Machine-learning estimates, not calculations

surrogate HSE06 gives a Mn_Zn substitution beside Hf replacing a Zn atom in wurtzite ZnO (remark: shallow levels aren't counted) a +3/+2 ionization level above the VBM of 0.06 eV.
ML-predicted HSE06 gives an interstitial O atom as a nearest neighbour of La occupying one Hf site in monoclinic HfO2 (remark: shallow levels aren't counted) an energy of the +2/+1 transition above the valence band top of 0.45 eV.
ML-predicted HSE06 predicts that the Li_Si-Cu_i pair in α-quartz SiO2 (remark: shallow levels aren't counted) has a +2/+1 level, VBM-referenced of 0.27 eV.
surrogate HSE06 predicts that an extra, interstitial iron atom paired with interstitial oxygen in 4H-SiC has a binding energy (positive if they attract) (Fermi level at the conduction band's bottom) of 0.71 eV.
ML-HSE06 predicts that the In_Ga substitutional defect next to the Si-on-N substitution in wurtzite GaN has a binding energy (positive if they attract) (In_Ga(0) + Si_N(-1) → In_Ga–Si_N(-1)) of -0.04 eV.
surrogate HSE06 gives a single B atom replacing Si as a nearest neighbour of Sr on the Si sublattice in β-Si3N4 a binding energy with pair and constituents neutral of 1.73 eV.
ML-estimated HSE06 predicts that the C_O-P_Ti pair in anatase TiO2 (I41/amd) has a binding energy (positive if they attract) (C_O(-2) + P_Ti(+1) → C_O–P_Ti(-1)) of 1.14 eV.
estimated HSE06 gives a nearest-neighbor pair of a Li atom at an interstitial site and an extra, interstitial Cu atom in rutile SnO2 a binding energy for Cu_i(+2) + Li_i(+1) → Cu_i–Li_i(+3) of -0.55 eV.
ML-predicted HSE06 gives a Ti_Ga substitution beside C replacing an As atom in zinc-blende GaAs a binding energy (positive if they attract) (C_As(-1) + Ti_Ga(+1) → C_As–Ti_Ga(0)) of 0.37 eV.
estimated HSE06 predicts that a complex of Se in place of one P atom and Si replacing a Ga atom in zinc-blende GaP (F-43m) has a binding energy (positive if they attract) (between neutral defects) of -0.17 eV.
ML-estimated HSE06 predicts that a complex of the Li_Sr substitutional defect and Se occupying one O site at nearest-neighbour separation in tetragonal SrTiO3 (I4/mcm) (remark: shallow levels aren't counted) has a ε(+1/-1) referenced to the valence band edge of 1.47 eV.
estimated r2SCAN gives Re migration by the interstitial mechanism in Al2O3 (C2/m) (θ-phase, charge +3) a hopping barrier for long-range diffusion of 1.47 eV.
ML-HSE06 predicts that Be at a site normally held by In paired with Si substituting for In at nearest-neighbour distance in cubic In2O3 has a neutral complex dissociation energy of 2.1 eV.
ML-r2SCAN predicts that Hf migration by the interstitial mechanism in ZnS (F-43m) (zinc-blende, charge +4) has a migration barrier of 1.86 eV.
ML-estimated HSE06 predicts that a nearest-neighbor pair of interstitial N and a W atom occupying a Mo site in bulk 2H-MoS2 has a charge-conserving binding energy for W_Mo(0) + N_i(-1) → W_Mo–N_i(-1) of 0.07 eV.
ML-estimated HSE06 gives interstitial F next to interstitial Fe in c-Si (remark: shallow levels aren't counted) a ε(+2/+1) − E_V of 0.1 eV.
ML-HSE06 gives Sr on Zn's site next to Zr on In's site in crystalline InGaZnO4, with Ga and Zn ordered in rows a binding energy of the complex formed via Sr_Zn(0) + Zr_In(+1) → Sr_Zn–Zr_In(+1) of 0.12 eV.
estimated HSE06 gives C on the Si sublattice in the first coordination shell of the Re-on-Ge substitution in zinc-blende SiGe (an ordered alloy) (remark: shallow levels aren't counted) a transition level for +1/0 relative to the VBM of 0.79 eV.
surrogate HSE06 gives an interstitial Li atom directly beside the Ru_Ge substitutional defect in diamond-cubic Ge (Fd-3m) (remark: shallow levels aren't counted) a charge transition level (+1/0) below the conduction band minimum of 0.02 eV.
ML-predicted DFT (r2SCAN) gives interstitial vanadium diffusion in monoclinic ZrO₂ (2+ charge state) a migration barrier of 2.7 eV.
ML-HSE06 predicts that the Li_i defect and an interstitial Cr atom side by side in bulk hexagonal BN has a defect-pair binding energy for Cr_i(0) + Li_i(+1) → Cr_i–Li_i(+1) of 0.92 eV.
estimated HSE06 gives Mo occupying one C site as a nearest neighbour of Pd substituting for C in C (Fd-3m) a binding energy (positive if they attract) (Mo_C(+2) + Pd_C(0) → Mo_C–Pd_C(+2)) of 2.19 eV.
ML-predicted HSE06 gives the Na_Si-Sr_Si complex in HfSiO4 (I41/amd) a binding energy evaluated at the valence band's top of -3.08 eV.
ML-predicted HSE06 predicts that the first-neighbour pair formed by the Te-on-O substitution and Te at a site normally held by O in litharge-type SnO has a binding energy for Te_O(0) + Te_O(0) + 2 h⁺ → Te_O–Te_O(+2) of 0.43 eV.
surrogate HSE06 gives a complex of the Ba-on-Zr substitution and a single La atom replacing Hf at nearest-neighbour separation in HfZrO4 (Pc) (an ordered alloy) a binding energy of the pair in charge state +2 of 0.27 eV.
ML-predicted HSE06 gives Fe on interstitial sites [+3] in cuprite Cu2O an energy barrier for diffusion (excluding formation) of 0.6 eV.
estimated HSE06 predicts that Ca on W's site next to Ni on W's site in 2H-WS2 (P63/mmc) has a binding energy of the 0 complex of 0.98 eV.
ML-HSE06 predicts that sodium replacing a silicon atom beside a Br_O substitution in ZrSiO4 (I41/amd) (remark: shallow levels aren't counted) has a ε(+1/0) − E_V of 1.3 eV.
surrogate HSE06 gives Sc on W's site next to Ti on W's site in 2H-WSe2 (P63/mmc) an energy lowering upon pairing, Sc_W(-2) + Ti_W(-1) → Sc_W–Ti_W(-3) of -0.71 eV.
estimated HSE06 gives Ru_i(+2) in orthorhombic Si2N2O a migration barrier of 0.83 eV.
surrogate HSE06 predicts that the 1NN complex of one Si atom in place of a host N atom with the Ti_Al substitutional defect in wurtzite AlN (P63mc) has a fixed-charge binding energy (q = +4) of -0.62 eV.
estimated HSE06 predicts that In on Ga's site next to Mo on Ga's site in beta-Ga2O3 (C2/m) has a pair binding energy for a Fermi level at the host's own trapped hole's level of -0.08 eV.